# Estimates from a network trained on simulations for known or invented materials (not simulated directly)

ML-DFT-r2SCAN run on TiSc3C2As2 in R3m finished: minimum Drude plasma frequency over polarization directions = 2.08 eV
ML-DFT-r2SCAN run on tetragonal AuHfMg in I4/mmm finished: minimum Drude plasma frequency over polarization directions = 3.27 eV
ML-DFT-r2SCAN run on monoclinic Rh₂PtGa₃Sr₆ in Cc finished: minimum Drude plasma frequency over polarization directions = 1.64 eV
ML-DFT-r2SCAN run on Sc10Sb3As3 in Cmcm finished: minimum Drude plasma frequency over polarization directions = 1.65 eV
ML-r2SCAN+rVV10 run on SrZr5GaBi4 in P-3m1 finished: minimum Drude plasma frequency over polarization directions = 1.15 eV
ML-DFT-r2SCAN run on tetragonal CuMnZr₆ in I4/mmm finished: minimum Drude plasma frequency over polarization directions = 2.72 eV
ML-DFT-r2SCAN run on hexagonal Au₅ZnSc₂La₂ in P6̄m2 finished: minimum Drude plasma frequency over polarization directions = 2.69 eV
ML-DFT-r2SCAN run on tetragonal Ni₆Cu₂Al₃Ti₃ in I4̄2m finished: minimum Drude plasma frequency over polarization directions = 2.15 eV
ML-DFT-r2SCAN run on Ca2Mg9Cu9Pd4 in P3m1 finished: minimum Drude plasma frequency over polarization directions = 4.64 eV
ML-DFT-r2SCAN run on monoclinic NaRh₃Sc₄ in Pm finished: minimum Drude plasma frequency over polarization directions = 2.36 eV
ML-DFT-r2SCAN run on CaCe2Ni5Ir10 in P6/mmm finished: minimum Drude plasma frequency over polarization directions = 2.58 eV
ML-DFT-r2SCAN run on trigonal ScPb₂S₃ in P3̄m1 finished: minimum Drude plasma frequency over polarization directions = 1.52 eV
ML-DFT-r2SCAN run on Sc3Ni2Zn4 in C2/m finished: minimum Drude plasma frequency over polarization directions = 3.14 eV
ML-DFT-r2SCAN run on rhombohedral TcMo₂C in R3̄m finished: minimum Drude plasma frequency over polarization directions = 5.53 eV
ML-DFT-r2SCAN run on tetragonal SRh₂Zn₂B in P4/mmm finished: minimum Drude plasma frequency over polarization directions = 3.29 eV
ML-DFT-r2SCAN run on trigonal V₆MgTe₈ in P3̄ finished: minimum Drude plasma frequency over polarization directions = 0.74 eV
ML-DFT-r2SCAN run on tetragonal CuPr₃O in I4/mcm finished: minimum Drude plasma frequency over polarization directions = 2.53 eV
ML-DFT-r2SCAN run on Ti2MoAl3 in R-3m finished: minimum Drude plasma frequency over polarization directions = 3.38 eV
ML-DFT-r2SCAN run on Yb8HfSc16Pt2Au6 in C2/m finished: minimum Drude plasma frequency over polarization directions = 1.07 eV
ML-DFT-r2SCAN run on tetragonal Hf₂Y₄O in I4/mmm finished: minimum Drude plasma frequency over polarization directions = 2.02 eV
ML-DFT-r2SCAN run on Sr9Ga2Ag5Au in P2/c finished: minimum Drude plasma frequency over polarization directions = 1.96 eV
ML-DFT-r2SCAN run on rhombohedral InTi₂S in R3m finished: minimum Drude plasma frequency over polarization directions = 2.39 eV
ML-DFT-r2SCAN run on orthorhombic La₈Nb₂Si₂Ir₃Rh₅ in Pnma finished: minimum Drude plasma frequency over polarization directions = 1.36 eV
ML-DFT-r2SCAN run on orthorhombic AuY₂Se in Cmcm finished: minimum Drude plasma frequency over polarization directions = 1.81 eV
ML-DFT-r2SCAN run on tetragonal AlCrMn₂ in P4/mmm finished: minimum Drude plasma frequency over polarization directions = 3.77 eV
ML-DFT-r2SCAN run on tetragonal CoMg₂LaSr in P4/mmm finished: minimum Drude plasma frequency over polarization directions = 2.75 eV
ML-DFT-r2SCAN run on monoclinic Pd₂Ca₃Ge₄ in C2/m finished: minimum Drude plasma frequency over polarization directions = 2.02 eV
ML-DFT-r2SCAN run on monoclinic Ca₂Sb₂IrGe₃ in Cm finished: minimum Drude plasma frequency over polarization directions = 2.72 eV
ML-r2SCAN+rVV10 run on rhombohedral GaBa in R3̄m finished: minimum Drude plasma frequency over polarization directions = 1.28 eV
ML-DFT-r2SCAN run on tetragonal Ir₅In₄ in I4/mmm finished: minimum Drude plasma frequency over polarization directions = 2.97 eV
ML-DFT-r2SCAN run on BaMg3ScSn2 in P42/mnm finished: minimum Drude plasma frequency over polarization directions = 1.78 eV
ML-DFT-r2SCAN run on Ca3Tl3Cu in Cmcm finished: minimum Drude plasma frequency over polarization directions = 2.21 eV